ML-DD-RSH-CAM gives K$_{\mathrm{Se}}$ in KMnTiSe$_3$ [#2] (remark: further charges may be stable) an acceptor ionization energy (1-/0) of 1.56 eV.
ML-HSE gives V$_{\mathrm{O}}$ in Cu$_2$MgO$_3$ [#59] (remark: further charges may be stable) an acceptor ionization energy (1-/0) of 2.40 eV.
ML-HSE gives Cr on Mg's site in Mg4CdS5 [I-4m2] (remark: further charges may be stable) an acceptor ionization energy (1-/0) of 3.08 eV.
ML-DD-RSH-CAM predicts that P vacancy in KLiBaMgP2 [C2] (remark: further charges may be stable) has an acceptor ionization energy (1-/0) of 2.29 eV.
ML-HSE predicts that Sn$_{\mathrm{As}}$ in Sr$_3$Si$_2$As$_4$ [#15] (remark: further charges may be stable) has an acceptor ionization energy (1-/0) of 0.96 eV.
ML-r2SCAN with HSE06 band edges gives Si$_{\mathrm{N}}$ in Zn$_2$GaPN$_4$ [#82] (remark: further charges may be stable) an acceptor ionization energy (1-/0) of 2.48 eV.
ML-HSE predicts that interstitial As in Rb2CsInAs2 [Cmce] (remark: further charges may be stable) has an acceptor ionization energy (1-/0) of 0.72 eV.
ML-r2SCAN with HSE06 band edges gives V$_{\mathrm{Ag}}$ in AgGaSiS$_4$ [#82] (remark: further charges may be stable) an acceptor ionization energy (1-/0) of 0.43 eV.
ML-r2SCAN+rVV10 with HSE06 band edges predicts that Fe$_{\mathrm{Mg}}$ in ordered Mg$_{0.5}$Cd$_{0.5}$Te [#160] (remark: further charges may be stable) has an acceptor ionization energy (1-/0) of 2.08 eV.
ML-r2SCAN+rVV10 with HSE06 band edges gives V$_{\mathrm{Ag}}$ in Ag$_2$CdSiTe$_3$Se [#1] (remark: further charges may be stable) an acceptor ionization energy (1-/0) of 0.04 eV.
ML-r2SCAN with HSE06 band edges predicts that Ag vacancy in AgGeAlS3 [Cm] (remark: further charges may be stable) has an acceptor ionization energy (1-/0) of 0.15 eV.
ML-r2SCAN with HSE06 band edges gives Li_Zn in Cu2ZnGeS4 [I-4] (remark: further charges may be stable) an acceptor ionization energy (1-/0) of 0.07 eV.
ML-r2SCAN with HSE06 band edges gives Pm$_{\mathrm{In}}$ in ordered In$_{0.5}$Ga$_{0.5}$P [#115] (remark: further charges may be stable; 4f levels left out) an acceptor ionization energy (1-/0) of 1.98 eV.
ML-r2SCAN with HSE06 band edges gives Sn$_{\mathrm{O}}$ in Sr$_2$MgSi$_3$O$_9$ [#2] (remark: further charges may be stable) an acceptor ionization energy (1-/0) of 4.49 eV.
ML-r2SCAN+rVV10 with HSE06 band edges gives N on Se's site in AgCuZnSnSe4 [I-4] (remark: further charges may be stable) an acceptor ionization energy (1-/0) of 0.07 eV.
ML-HSE predicts that Br$_{\mathrm{S}}$ in Zn$_3$SeS$_2$ [#9] (remark: further charges may be stable) has an acceptor ionization energy (1-/0) of 3.05 eV.
ML-r2SCAN with HSE06 band edges gives V$_{\mathrm{Ba}}$ in BaLaW$_2$ON$_5$ [#8] (remark: further charges may be stable) an acceptor ionization energy (1-/0) of 0.28 eV.
ML-r2SCAN with HSE06 band edges gives Ca on Sb's site in Sr4Ca2La3Sb3O18 [P21/c] (remark: further charges may be stable) an acceptor ionization energy (1-/0) of 1.17 eV.
ML-r2SCAN with HSE06 band edges predicts that Mg$_{\mathrm{Pr}}$ in Pr$_2$(HPO$_3$)$_3$·H$_2$O [#14] (remark: further charges may be stable; 4f levels left out) has an acceptor ionization energy (1-/0) of 1.86 eV.
ML-r2SCAN with HSE06 band edges gives O$_{\mathrm{F}}$ in Mg$_2$(BiO$_3$)F [#62] (remark: further charges may be stable) an acceptor ionization energy (1-/0) of 0.82 eV.
ML-r2SCAN+rVV10 with HSE06 band edges gives Sb$_{\mathrm{Te}}$ in BaAgTeF [#129] (remark: further charges may be stable) an acceptor ionization energy (1-/0) of 0.75 eV.
ML-r2SCAN with HSE06 band edges gives Mg$_{\mathrm{Cu}}$ in Cu$_2$AlBS$_4$ [#82] (remark: further charges may be stable) an acceptor ionization energy (1-/0) of 2.83 eV.
ML-r2SCAN with HSE06 band edges predicts that Li$_{\mathrm{Ca}}$ in CaSO$_4$ [#63] (remark: further charges may be stable) has an acceptor ionization energy (1-/0) of 1.69 eV.
ML-DD-RSH-CAM predicts that N$_{\mathrm{O}}$ in KLi$_4$NbO$_5$ [#2] (remark: further charges may be stable) has an acceptor ionization energy (1-/0) of 3.32 eV.